Machine-learning estimates for real and hypothetical materials (not simulated directly).

- LiGe3AsTe5 (R3m): ML-HSEsol electronic permittivity 26.8
- MgAg15Sb3PS13 (P-1): ML-DFT-r2SCAN electronic permittivity 9.4
- NiMg2AlS4 (Pmn21): ML-DFT-r2SCAN electronic permittivity by r2SCAN 5.47
- Zn8(NH2)8IBr7 (Pm): ML-DFT-r2SCAN electronic permittivity 3.08